ML estimates for materials that may not exist (not calculations).

We ran ML-r2SCAN+rVV10 on the IrTe$_{2}$/ML MoSe$_{2}$ contact and found that its ideal work of separation (unrelaxed) is 0.32 J/m^2.
When amorphous Ge15Sb4Te55S26 is calculated with ML-r2SCAN meta-GGA (remark: a learned potential made the glass), the static dielectric constant ε$_{0}$ is 21.2.
We ran ML-r2SCAN+U, with HSE06's ε∞ on CrSbO$_{4}$ [C2/m] and found that its static relative permittivity is 9.5.
When triclinic Li6MnSnPb3F24(0 0 1) surface [P-1] is calculated with an ML model of the study of adsorption in HSE06 (starting from r2SCAN's structures), the ΔE$_{ads}$(CO) at the HSE06 level is -0.25 eV.
We ran ML-r2SCAN meta-GGA on Sn/Ca site exchange in ilmenite-type SnCaO$_{3}$ (charge: 0) and found that its energy required to interchange two atoms on nearby lattice sites is 2.18 eV.
When BiTl$_{3}$As$_{9}$Br$_{9}$Cl$_{42}$ [Pmn2$_{1}$] is calculated with ML-r2SCAN+rVV10, the hole mass is 8.3 m_e.
We ran ML-r2SCAN meta-GGA on a largely disordered PtZr electrode on amorphous HfO$_{2}$, with 2 interfacial O atoms per nm² (remark: a learned potential made the glass; this method failed a lab check) and found that its metal gate effective work function is 3.73 eV.
When Pa$_{2}$S$_{5}$ [C2/c] is calculated with ML-r2SCAN meta-GGA, the estimated E$_{gap}$ is 0.85 eV.
We ran ML-r2SCAN+rVV10 on hexagonal MgB$_{2}$(0001) grown on spinel MgSc$_{2}$S$_{4}$(100) (remark: this method failed a lab check) and found that its work of separation per unit area is 1.46 J/m^2.
We ran ML-r2SCAN meta-GGA on Mg$_{23}$Y$_{6}$As [Fm$\bar{3}$m] and found that its B$_{0}$ is 44.2 GPa.
When tetragonal SrTiN$_{2}$(001) deposited on tetragonal PbTiO$_{3}$(100) is calculated with ML-r2SCAN+rVV10 with HSE06 band edges, the valence band offset of SrTiN$_{2}$ with respect to PbTiO$_{3}$ is 0.58 eV.
We ran ML-r2SCAN+rVV10 on R-3m RbLaSe2(0001) on P-3m1 TiTe2(0001) (remark: this method failed a lab check) and found that its work of separation per unit area is 0.29 J/m^2.
When a dilute Al solute in Sr [P63/mmc] is calculated with ML-r2SCAN meta-GGA, the solution energy referenced to the solute's elemental chemical potential is 0.10 eV.
When cubic MgS(100) grown on tetragonal AlGaAs$_{2}$(100) [zincblende (110)] is calculated with ML-r2SCAN+rVV10 (remark: this method failed a lab check), the work of separation per unit area is 0.57 J/m^2.
When Ru$_{3}$Zr$_{2}$Sb$_{2}$ [R3m] is calculated with ML-r2SCAN meta-GGA, the ε$_{inf}$ is 23.8.
We ran ML-r2SCAN meta-GGA on Pd$_{2}$CaGe$_{4}$ [P4$_{2}$/mnm] and found that its intraband plasma frequency is 4.33 eV.
We ran ML-r2SCAN+rVV10 on S$_{7}$H$_{14}$O$_{2}$N$_{2}$ [P1] and found that its hole mass is 5.3 m_e.
We ran ML-r2SCAN meta-GGA on a neutral Ca vacancy (V$_{\mathrm{Ca}}$) in ordered Sr$_{0.5}$Ca$_{0.5}$RhN [P$\bar{4}$m2] (Ca-rich limit) and found that its ΔE$_{f}$ is 4.18 eV.
When Na2UVPO9 [P-1] is calculated with ML-r2SCAN meta-GGA, the hole mass is 8.8 m_e.
When amorphous Co$_{49}$Fe$_{29}$Nb$_{22}$ alloy (at.%) is calculated with ML-r2SCAN meta-GGA (remark: a learned potential made the glass), the density (d) is 8.55 g/cm³.
When a N-for-O substitution (N$_{\mathrm{O}}$) in Bi$_{3}$LaO$_{6}$ [P2$_{1}$/m] is calculated with ML-HSE06 hybrid DFT (remark: further charges may be stable), the charge-state transition level (0/−) referenced to the VBM is 0.93 eV.
When a Li-for-Mg substitution (Li$_{\mathrm{Mg}}$) in Ga$_{2}$MgSiN$_{4}$ [I$\bar{4}$2m] is calculated with ML-DD-RSH-CAM (remark: further charges may be stable), the charge-state transition level (0/−) referenced to the VBM is 1.47 eV.
When Mg$_{2}$Mn$_{4}$Ge$_{5}$ [P2/m] is calculated with ML-r2SCAN meta-GGA, the B$_{0}$ is 67 GPa.
We ran ML-HSE06 hybrid DFT on In21O24N5 [P312] and found that its estimated E$_{gap}$ is 1.53 eV.